Properties predicted by machine learning for known or invented materials:

| Compound | Space group | Case | Functional | Remark | Result |
|---|---|---|---|---|---|
| Fe$_{3}$As$_{2}$O$_{8}$ | No. 14 | temperature: 300 K | ML-r²SCAN+U | - | κ$_{L}$ (isotopically pure) 4.4 W/m-K |
| a-HfO$_{2}$–crystalline IrW interface, with 2 O/nm² at the interface | - | - | ML-r2SCAN meta-GGA | a learned potential made the glass; this method failed a lab check | effective metal work function 4.59 eV |
| CuZn(110) on SnO2(110) (rutile structure) | - | - | ML-r²SCAN+rVV10 | this method failed a lab check | work of separation 1.53 J m-2 |
| Zn3S2Se | Cc | - | ML-r²SCAN and r²SCAN+rVV10 | - | static relative permittivity 8.8 |
| Ga$_{3}$RhRu$_{2}$Pd$_{3}$ | No. 189 | - | ML-r2SCAN meta-GGA | - | estimated electronic band gap 0.00 eV |
| cubic Sn$_{2}$K$_{2}$O$_{3}$ | - | - | ML-r²SCAN+rVV10 | - | directionally averaged lattice thermal conductivity κ$_{l}$ at room temperature for a monoisotopic composition (Peierls–Boltzmann equation, r2SCAN) 1.54 W/m-K |
| Ga$_{2}$FeSe$_{2}$S$_{2}$ | No. 5 | - | ML-r2SCAN meta-GGA | - | static relative permittivity 9.4 |
| indium(III) telluride | No. 169 | $\mathrm{Te_{i}}$ migration, path: the easiest | ML-r²SCAN+rVV10 on a learned potential's paths | - | E$_{mig}$ 0.30 eV |
| Sr2MgN2 | Cmc21 | (310) surface, from the bulk band edges | ML-r²SCAN+rVV10 | - | E$_{vac}$ − E$_{VBM}$ 2.59 eV |
| a-HfO$_{2}$–BaTi interface, with 4.5 O/nm² at the interface | - | - | ML-r2SCAN meta-GGA | a learned potential made the glass; this method failed a lab check | effective metal work function 3.25 eV |
| AgMg(110) on a scheelite-type LiYF$_{4}$(112) substrate | - | - | ML-r²SCAN+rVV10 | this method failed a lab check | work of separation 0.56 J m-2 |
| InTa$_{3}$N$_{3}$ | No. 8 | - | ML-DFT (PBEsol) | - | formation energy from the elements -0.95 eV/atom |
| a-SiO$_{2}$–Ti$_{3}$Zr interface | - | - | ML-r2SCAN meta-GGA | a learned potential made the glass; this method failed a lab check | effective metal work function 3.72 eV |
| Sc4AsS3 | I4/mmm | - | ML-DFT (PBEsol) | - | shear modulus 64 GPa |
| Al$_{0.94}$P$_{0.06}$O$_{x}$N$_{y}$ glass (N/(N+O) = 0.71) | - | - | ML-r²SCAN with HSE06's shift | a learned potential made the glass; this method failed a lab check | estimated Tauc gap 4.09 eV |
| Zn$_{0.43}$Si$_{0.27}$W$_{0.16}$Ge$_{0.14}$O$_{1.73}$ glass | - | - | ML-r²SCAN with HSE06's shift | a learned potential made the glass; this method failed a lab check | estimated Tauc gap 4.44 eV |
| BaGaSbS4 | P21/m | at 300 K | ML-r²SCAN+rVV10 | - | κ$_{L}$ (isotopically pure) 1.12 W/m-K |
| CdGeO$_{2}$ | No. 9 | - | ML-r2SCAN meta-GGA | - | estimated electronic band gap 1.06 eV |
| In$_{0.54}$Si$_{0.26}$Ga$_{0.2}$O$_{1.63}$ glass | - | - | ML-r2SCAN meta-GGA | a learned potential made the glass | ε$_{s}$ 11.6 |
| Pm-3m TbMg(111) on P63mc BeO(10-10) | - | - | ML-r²SCAN+rVV10 with HSE06 band edges | this method failed a lab check; 4f levels left out | electron barrier height 3.96 eV |
| C$_{17}$H$_{54}$O$_{10}$Si$_{19}$ glass (density 2.289 g/cm³) | - | - | ML-r²SCAN+rVV10 | a learned potential made the glass | E-modulus 108 GPa |
| SrTiO$_{3}$/La$_{x}$Bi$_{1-x}$ScO$_{3}$ (x = 0.5) interface, pseudomorphic on SrZr$_{0.25}$Hf$_{0.75}$O$_{3}$(001) | - | - | an ML model of a dielectric-dependent hybrid+SOC | this method failed a lab check | conduction band step from SrTiO$_{3}$ to La$_{0.5}$Bi$_{0.5}$ScO$_{3}$ 0.89 eV |
| CrSiSe$_{2}$F | No. 123 | - | ML-r2SCAN meta-GGA | without LO-TO splitting | highest phonon wavenumber at q = 0 (without LO–TO splitting) 446 cm-1 |
| lead thiosilicate | No. 70 | - | ML-HSE06 hybrid DFT | - | electronic dielectric constant 6.90 |
| Pt$_{2}$Pd$_{3}$Nb$_{10}$Sc$_{5}$ | No. 12 | Nb–Sc antisite pair, charge: 0 | ML-r2SCAN meta-GGA | - | defect formation energy E$_{form}$ of a closely spaced antisite pair 0.19 eV |
| Ga$_{13}$Ge$_{18}$Se$_{8}$Te$_{61}$ glass | - | - | ML-HSE06 hybrid DFT | a learned potential made the glass | estimated energy gap excluding band tails 1.35 eV |
| MgBaAsF | No. 129 | $\mathrm{C_{As}}$ center | ML-r²SCAN with HSE06 band edges | further charges may be stable | (0/-) charge transition level above the VBM 1.20 eV |
| rubidium zinc phosphate | No. 4 | - | ML-r²SCAN+rVV10 | without LO-TO splitting | highest phonon wavenumber at q = 0 (without LO–TO splitting) 1130 cm-1 |
| amorphous La44B38Bi18 oxide | - | - | ML-r²SCAN+rVV10 | a learned potential made the glass | E-modulus 61 GPa |
| Ag$_{2}$GeSe$_{2}$S | No. 44 | (010) surface plane | ML-RPBE | - | ΔE_H (RPBE) 0.71 eV |
| C$_{6}$H$_{9}$ClCuN$_{2}$O$_{4}$ | No. 2 | - | ML-HSE06 hybrid DFT | - | estimated electronic band gap 3.76 eV |
| ScCaF$_{5}$ | No. 15 | - | ML-r2SCAN meta-GGA | - | static relative permittivity 7.9 |